Properties predicted by machine learning:

Formula	Theory	Remark	Gate threshold voltage shift [V]
amorphous SiO2/HfO2 with a mixed-oxide dipole layer (75% Mg, 25% W)	ML-r²SCAN	a learned potential made the glass; this method failed a lab check; the HfO2 is largely crystalline	-0.258
amorphous SiO2/HfO2 with an oxide layer of 75% Nb and 25% Tl	ML-r²SCAN	a learned potential made the glass; this method failed a lab check; the HfO2 is largely crystalline	-0.426
amorphous SiO2/HfO2 with a mixed-oxide dipole layer (75% Tc, 25% Ge)	ML-r²SCAN	a learned potential made the glass; this method failed a lab check; the HfO2 is largely crystalline	-0.160
amorphous SiO2/HfO2 with a mixed-oxide dipole layer (75% Ag, 25% Al)	ML-r²SCAN	a learned potential made the glass; this method failed a lab check; the HfO2 is largely crystalline	-0.799
amorphous SiO2/HfO2 with a mixed-oxide dipole layer (50% Mg, 50% Zr)	ML-r²SCAN	a learned potential made the glass; this method failed a lab check; the HfO2 is largely crystalline	-0.186
amorphous SiO2/HfO2 with a mixed-oxide dipole layer (75% Na, 25% Ta)	ML-r²SCAN	a learned potential made the glass; this method failed a lab check; the HfO2 is largely crystalline	-1.332
amorphous SiO2/HfO2 with an oxide layer of 75% Y and 25% Nb	ML-r²SCAN	a learned potential made the glass; this method failed a lab check; the HfO2 is largely crystalline	-0.284
amorphous SiO2/HfO2 with a mixed-oxide dipole layer (75% Eu, 25% Y)	ML-r²SCAN	a learned potential made the glass; this method failed a lab check; the HfO2 is largely crystalline	-0.404
(Sr,Ti)Ox-inserted amorphous SiO2/HfO2 at a cation dose of 10.9×10¹⁴ cm⁻² (50% Sr, 50% Ti)	ML-r²SCAN	a learned potential made the glass; this method failed a lab check; the HfO2 is largely crystalline	-0.628
amorphous SiO2/HfO2 with a mixed-oxide dipole layer (75% Mg, 25% V)	ML-r²SCAN	a learned potential made the glass; this method failed a lab check; the HfO2 is largely crystalline	-0.272
amorphous SiO2/HfO2 with a mixed-oxide dipole layer (75% Lu, 25% W)	ML-r²SCAN	a learned potential made the glass; this method failed a lab check; the HfO2 is largely crystalline	-0.121
amorphous SiO2/HfO2 with a mixed-oxide dipole layer (75% La, 25% Ti)	ML-r²SCAN	a learned potential made the glass; this method failed a lab check; the HfO2 is largely crystalline	-0.496
amorphous SiO2/HfO2 with an oxide layer of 50% W and 50% Zr, at 10.9×10¹⁴ cations/cm²	ML-r²SCAN	a learned potential made the glass; this method failed a lab check; the HfO2 is largely crystalline	-0.150
amorphous SiO2/HfO2 with an oxide layer of Sr, at 3.6×10¹⁴ cations/cm²	ML-r²SCAN	a learned potential made the glass; this method failed a lab check; the HfO2 is largely crystalline	-1.148
amorphous SiO2/HfO2 with an oxide layer of 50% C and 50% Y	ML-r²SCAN	a learned potential made the glass; this method failed a lab check; the HfO2 is largely crystalline	-0.421
amorphous SiO2/HfO2 with an oxide layer of 50% Ca and 50% Lu	ML-r²SCAN	a learned potential made the glass; this method failed a lab check; the HfO2 is largely crystalline	-0.593
amorphous SiO2/HfO2 with a mixed-oxide dipole layer (75% Dy, 25% Li)	ML-r²SCAN	a learned potential made the glass; this method failed a lab check; the HfO2 is largely crystalline	-0.568
amorphous SiO2/HfO2 with an oxide layer of 75% Ca and 25% Tm	ML-r²SCAN	a learned potential made the glass; this method failed a lab check; the HfO2 is largely crystalline	-0.739
amorphous SiO2/HfO2 with a mixed-oxide dipole layer (75% Mo, 25% Dy)	ML-r²SCAN	a learned potential made the glass; this method failed a lab check; the HfO2 is largely crystalline	-0.240
amorphous SiO2/HfO2 with a mixed-oxide dipole layer (50% Ac, 50% Ta)	ML-r²SCAN	a learned potential made the glass; this method failed a lab check; the HfO2 is largely crystalline	-0.376
amorphous SiO2–HfO2 dielectric stack incorporating an interlayer of boron oxide	ML-r²SCAN	a learned potential made the glass; this method failed a lab check; the HfO2 is largely crystalline	-0.140
amorphous SiO2/HfO2 with an oxide layer of 75% Bi and 25% Sr	ML-r²SCAN	a learned potential made the glass; this method failed a lab check; the HfO2 is largely crystalline	-0.902
amorphous SiO2/HfO2 with a mixed-oxide dipole layer (50% Na, 50% Eu)	ML-r²SCAN	a learned potential made the glass; this method failed a lab check; the HfO2 is largely crystalline	-1.077
(Mg,Sc)Ox-inserted amorphous SiO2/HfO2 at a cation dose of 3.6×10¹⁴ cm⁻² (50% Mg, 50% Sc)	ML-r²SCAN	a learned potential made the glass; this method failed a lab check; the HfO2 is largely crystalline	-0.256
amorphous SiO2/HfO2 with a mixed-oxide dipole layer (50% Th, 50% Ta)	ML-r²SCAN	a learned potential made the glass; this method failed a lab check; the HfO2 is largely crystalline	-0.254
amorphous SiO2/HfO2 with an oxide layer of 50% Ag and 50% Nb	ML-r²SCAN	a learned potential made the glass; this method failed a lab check; the HfO2 is largely crystalline	-0.636
amorphous SiO2/HfO2 with an oxide layer of 50% Tb and 50% Bi	ML-r²SCAN	a learned potential made the glass; this method failed a lab check; the HfO2 is largely crystalline	-0.586
amorphous SiO2/HfO2 with a mixed-oxide dipole layer (50% Lu, 50% Zr)	ML-r²SCAN	a learned potential made the glass; this method failed a lab check; the HfO2 is largely crystalline	-0.143
amorphous SiO2/HfO2 with an oxide layer of 50% Al and 50% Ra, at 3.6×10¹⁴ cations/cm²	ML-r²SCAN	a learned potential made the glass; this method failed a lab check; the HfO2 is largely crystalline	-0.607
amorphous SiO2/HfO2 with a mixed-oxide dipole layer (75% Ca, 25% Ti)	ML-r²SCAN	a learned potential made the glass; this method failed a lab check; the HfO2 is largely crystalline	-0.660
amorphous SiO2/HfO2 with an oxide layer of Zn	ML-r²SCAN	a learned potential made the glass; this method failed a lab check; the HfO2 is largely crystalline	-0.343
amorphous SiO2/HfO2 with a mixed-oxide dipole layer (75% Mo, 25% Ge)	ML-r²SCAN	a learned potential made the glass; this method failed a lab check; the HfO2 is largely crystalline	-0.200